Rough figures, taken from calculations and perturbed at random

wurtzite ZnO, vacant O site paired with Mg occupying one Zn site at nearest-neighbour distance | approximate HSE06 | binding energy of the pair in charge state +2 -0.22 eV
zinc-blende GaP, Si_Ga-V_P pair | approximate HSE06 (remark: Si_Ga–v_P can rearrange into a lower defect; v_P can rearrange into a lower defect) | binding energy in the neutral charge state 1.93 eV
CdTe [F-43m], interstitially diffusing Ar with charge 0, zinc-blende | approximate r2SCAN | energy barrier for diffusion (excluding formation) (in all three dimensions) 0.86 eV
low quartz (SiO2), Ge_Si-Ge_Si complex | approximate HSE06 | fixed-charge binding energy for Ge_Si(0) + Ge_Si(0) → Ge_Si–Ge_Si(0) -0.29 eV